Estimates from a network trained on simulations for materials that may not exist (not calculations)

With ML-HSE06, we obtain for Sc_In in InGaS3 (space group Cmc21) (remark: further charges may be stable) an acceptor ionization energy (-/0) of 2.82 eV.
Calculations on Cl_S in PtS2 (space group R-3m) with ML-HSE06 (remark: further charges may be stable) yield an acceptor ionization energy (-/0) of 1.84 eV.
With ML-HSE06, we obtain for Si_Sb in NaAlSbP7 (space group I213) (remark: further charges may be stable) an acceptor ionization energy (-/0) of 0.66 eV.
Calculations on Cd vacancy in CdS (space group P63mc) with ML-HSE06 (remark: further charges may be stable) yield an acceptor ionization energy (-/0) of 1.03 eV.
With ML-HSE06, we obtain for Pr_Sn in chalcopyrite BeSnP2 (remark: further charges may be stable; 4f levels left out) an acceptor ionization energy (-/0) of 0.15 eV.
With ML-HSE06, we obtain for P on N's site in Mg(N3)2 (space group P21/c) (remark: further charges may be stable) an acceptor ionization energy (-/0) of 3.11 eV.
With ML-DD-RSH-CAM, we obtain for Se vacancy in Zn3TeSe2 (space group Cc) (remark: further charges may be stable) an acceptor ionization energy (-/0) of 2.22 eV.
Calculations on Ni on Al's site in Al5C3N (space group P63/mmc) with ML-r2SCAN with HSE06 band edges (remark: further charges may be stable) yield an acceptor ionization energy (-/0) of 0.79 eV.
With ML-r2SCAN with HSE06 band edges, we obtain for Fe_Ca in Ca3Al2P4 (space group C2/c) (remark: further charges may be stable) an acceptor ionization energy (-/0) of 1.44 eV.
Calculations on Si_N in Mg4P6N12S (space group I-43m) with ML-HSE06 (remark: further charges may be stable) yield an acceptor ionization energy (-/0) of 4.05 eV.
Calculations on H vacancy in C6H7N3 (space group P21/c) with ML-r2SCAN+rVV10 with HSE06 band edges (remark: further charges may be stable) yield an acceptor ionization energy (-/0) of 2.17 eV.
Calculations on Li_Mg in BaMg2As2 (space group P-3m1) with ML-r2SCAN+rVV10 with HSE06 band edges (remark: further charges may be stable) yield an acceptor ionization energy (-/0) of 0.08 eV.
Calculations on Sn_Sc in NiScAlS4 (space group Cm) with ML-r2SCAN+rVV10 with HSE06 band edges (remark: further charges may be stable) yield an acceptor ionization energy (-/0) of 1.44 eV.
With ML-HSE06, we obtain for Sn on In's site in InAl2Sb3 (space group Cc) (remark: further charges may be stable) an acceptor ionization energy (-/0) of 1.45 eV.
With ML-DD-RSH-CAM, we obtain for Zn_Ti in TiSnO4 (space group Cm) (remark: further charges may be stable) an acceptor ionization energy (-/0) of 1.42 eV.
With ML-HSE06, we obtain for V_Na in NaBiP2Se6 (space group P21) (remark: further charges may be stable) an acceptor ionization energy (-/0) of 0.20 eV.
Calculations on As_Sn in Ag3SnHgAs7P2 (space group P21/m) with ML-r2SCAN+rVV10 with HSE06 band edges (remark: further charges may be stable) yield an acceptor ionization energy (-/0) of 0.41 eV.
With ML-HSE06, we obtain for N_O in Rb2Bi2(SeO3)3F2 (space group Cm) (remark: further charges may be stable) an acceptor ionization energy (-/0) of 1.48 eV.
Calculations on interstitial H in Hf3ZrS8 (space group R-3m) with ML-r2SCAN+rVV10 with HSE06 band edges (remark: further charges may be stable) yield an acceptor ionization energy (-/0) of 1.67 eV.
Calculations on Mg on Y's site in BaCuYTe2Se (space group Cmcm) with ML-r2SCAN+rVV10 with HSE06 band edges (remark: further charges may be stable) yield an acceptor ionization energy (-/0) of 0.04 eV.
With ML-r2SCAN with HSE06 band edges, we obtain for O_i in Sr2CoNO6 (space group Fm-3m) (remark: further charges may be stable) an acceptor ionization energy (-/0) of 2.07 eV.
Calculations on Li on Gd's site in GdCr2Bi3PtO14 (space group Pmn21) with ML-r2SCAN with HSE06 band edges (remark: further charges may be stable) yield an acceptor ionization energy (-/0) of 0.51 eV.
With ML-HSE06, we obtain for C on As's site in CdSiAsP (space group Cc) (remark: further charges may be stable) an acceptor ionization energy (-/0) of 0.01 eV.
Calculations on N_Bi in BaMgBiF (space group P4/nmm) with ML-DD-RSH-CAM (remark: further charges may be stable) yield an acceptor ionization energy (-/0) of 1.65 eV.